AuCoSc₄ (C2/c)
functional: ML-DFT (r2SCAN)
imaginary part of the dielectric constant due to interband transitions at 2 eV: 16.2

HfIrCu (Cmcm)
functional: ML-DFT (r2SCAN)
ρ0λ along the best axis: 11.2 ×10⁻¹⁶ Ω m²

Mg3InFeO6 (Pm)
functional: ML-DFT (r2SCAN)
Fröhlich α (holes): 4.7

Rh3Ru5 (Cmmm), (221) surface
functional: ML-DFT (r2SCAN)
scalar surface stress ½ Tr f (positive if tensile): 3.14 N/m

Y2PtGeAl4 (Amm2)
functional: ML-DFT (r2SCAN)
total DOS at the Fermi energy: 0.290 per eV per atom

SrNiGe (P-6m2)
functional: ML-DFT (r2SCAN)
reflectivity at the dip: 41.9 %

RbTbO2 (R-3c)
functional: ML-DFT (r2SCAN)
widest phononic band gap: 25 cm^-1

Cu₇Mg₁₂La₂ (Pc)
functional: ML-DFT (r2SCAN)
maximum plasma energy ħω_p: 4.19 eV

Cmcm Gd3NbO7(100) on F-43m BAs(110)
functional: ML-r2SCAN+rVV10
interface dipole (ID): -3.00 eV

HgInU₂Ba₄O₁₂(102) (P4/mmm)
functional: ML-r2SCAN+U
estimated band gap at the surface: 0.95 eV

Na₆HF₅ (C2/m)
functional: ML-DFT (r2SCAN)
estimated Eg^dir: 5.86 eV

CdSb-type ZnAs, Co substituting for As, at the defect's most favorable μ limit
functional: ML-r2SCAN with HSE06 band edges
remark: further charges may be stable
formation energy at the VBM for charge state -1: 2.20 eV